| formula | space group | case | theory | result |
|---|---|---|---|---|
| tetragonal Ag1 As1 Co1 Zr1(001) surface | P4/nmm, no. 129 | - | ML-RPBE | RPBE-calculated sulfur adsorption energy ΔE_S* -0.66 eV |
| monoclinic Ag1 O6 U1 V1(100) surface | P21/c, no. 14 | - | ML-r²SCAN | OOH adsorption energy using the regularized-restored SCAN (r²SCAN) functional 4.57 eV |
| monoclinic Ir1 Pt8 V2(40-3) surface | C2/m, no. 12 | - | ML-BEEF-vdW, on RPBE's structures | BEEF-vdW adsorption energy of OH -0.58 eV |
| hexagonal Te1 Zn1(10-10) surface | P63/mmc, no. 194 | - | ML-r²SCAN | r2SCAN-calculated sulfur adsorption energy ΔE_S 0.15 eV |
| Al8AgTe2Pd | P2/m | (101) surface | an ML model of the study of adsorption in HSE06 (starting from r2SCAN's structures) | H adsorption energy (HSE06) -0.41 eV |
| Hf5Sb8 | C2/m | (11-1) surface | ML-r²SCAN | CO adsorption energy using the regularized-restored SCAN (r²SCAN) functional -1.20 eV |
| tetragonal Ag1 Al4 Au3(112) surface | P4/mmm, no. 123 | - | ML-RPBE | RPBE-calculated oxygen adsorption energy ΔE_O* -1.15 eV |
| monoclinic Au8 Sb1 Sn2(10-1) surface | C2/m, no. 12 | - | an ML model of the study of adsorption in HSE06+D4 (starting from r2SCAN+rVV10's structures) | HSE06+D4 adsorption energy of oxygen 1.49 eV |
| YMg8Ag4 | I4/mmm | (105) surface | ML-RPBE | RPBE-calculated hydrogen adsorption energy ΔE_H* -0.47 eV |
| tetragonal Cu1 Si2(100) surface | I-4m2, no. 119 | - | ML-BEEF-vdW, on RPBE's structures | BEEF-vdW oxygen adsorption energy E_ads -1.04 eV |
| Mn9Pt10Ge8 | R3 | (10-11) surface | ML-RPBE | RPBE-calculated hydrogen adsorption energy ΔE_H* -0.21 eV |
| triclinic Cu21 Zn19(001) surface | P1, no. 1 | - | an ML model of the study of adsorption in HSE06 (starting from r2SCAN's structures) | adsorption energy E_ads of CO calculated with the HSE06 hybrid functional -0.55 eV |
| Nd8Bi3In3 | C2 | (001) surface | ML-r²SCAN | r2SCAN-calculated hydrogen adsorption energy ΔE_H -0.97 eV |
| orthorhombic Fe2 Li2 O9 Ru2(112) surface | Pbcn, no. 60 | - | ML-RPBE | RPBE-calculated oxygen adsorption energy ΔE_O* 1.84 eV |
| tetragonal Al2 Ge2 La1(112) surface | I4/mmm, no. 139 | - | ML-r²SCAN | r2SCAN-calculated carbon adsorption energy ΔE_C 3.14 eV |
| orthorhombic Ag3 Sc2(010) surface | Cmcm, no. 63 | - | ML-r²SCAN | H2O adsorption energy using the regularized-restored SCAN (r²SCAN) functional -1.00 eV |
| trigonal As2 Cr1 Ti1(10-10) surface | P-3m1, no. 164 | - | ML-r²SCAN | CO adsorption energy using the regularized-restored SCAN (r²SCAN) functional -1.21 eV |
| rhombohedral Mn1 P1(0001) surface | R3m, no. 160 | - | an ML model of the study of adsorption in HSE06 (starting from r2SCAN's structures) | H adsorption energy (HSE06) -0.55 eV |
| rhombohedral Ac1 La2 N6 Ti3(01-12) surface | R3, no. 146 | - | an ML model of the study of adsorption in HSE06 (starting from r2SCAN's structures) | H adsorption energy (HSE06) -0.84 eV |
| cubic Cu1 Ir2 S4(111) surface | Fd-3m, no. 227 | - | an ML model of the study of adsorption in HSE06 (starting from r2SCAN's structures) | S adsorption energy (HSE06) -0.63 eV |
| monoclinic Ba1 Bi3 Mn2(001) surface | C2/m, no. 12 | - | ML-r²SCAN | r2SCAN-calculated oxygen adsorption energy ΔE_O -0.37 eV |
| tetragonal B1 Co1 Y1(100) surface | P4/nmm, no. 129 | - | ML-r²SCAN | r2SCAN-calculated fluorine adsorption energy ΔE_F -3.03 eV |
| rhombohedral Ag3 As2 K3(10-11) surface | R-3m, no. 166 | - | ML-RPBE | RPBE-calculated nitrogen adsorption energy ΔE_N* 1.85 eV |
| cubic Al1 Au2 Tm1(110) surface | Fm-3m, no. 225 | - | an ML model of the study of adsorption in HSE06+D4 (starting from r2SCAN's structures) | HSE06+D4 adsorption energy of hydrogen -0.43 eV |